Output of a DFT surrogate

When the CHfZr2 (100) surface [Cmc21, orthorhombic] is calculated with ML-r2SCAN, the work function is 3.5 eV.
We ran ML-r2SCAN on the F4NiRb2 (010) surface [Pbam, orthorhombic] and found that its surface energy is 0.3 J/m2.
When GaPd14Sb [Pmmn, orthorhombic] is calculated with ML-HSE06, the predicted band gap is 0.0 eV.
We ran ML-r2SCAN on Mn2V3W [P-3m1] and found that its energy of formation is -0.1 eV/atom.
When the HfO5Zr5 (201) surface [C2/m, monoclinic] is calculated with ML-r2SCAN, the work function is 3.1 eV.
We ran ML-r2SCAN on the GeSiTc (210) surface [Pnma, orthorhombic] and found that its work function is 4.6 eV.
When hexagonal MoS2(0001) on a cubic CaO(100) substrate is calculated with ML-r2SCAN+rVV10 (remark: this method failed a lab check), the work of separation is 0.4 J/m².
When a neutral Ti vacancy in MgHf2TiN4 [Imma] (Ti-rich) is calculated with ML-r2SCAN, the defect formation energy is 2.8 eV.
We ran ML-r2SCAN on Lu3Be2Ga [Fm-3m] and found that its mean linear thermal expansion at 300 K is 12 ppm/K.
We ran ML-DD-RSH-CAM on P vacancy in Mg2AlGeP [P21/m] (remark: further charges may be stable) and found that its transition level above valence band (+1/0) is 0.7 eV.
We ran ML-r2SCAN+rVV10 on Ac6Cl12Ge3KTa [Cm, monoclinic] and found that its mean electron mass is 1.0 m_e.
When a-Zr0.61Mg0.23Hf0.16O1.77 is calculated with ML-r2SCAN+rVV10 (remark: a learned potential made the glass), the density is 5.8 g/cm³.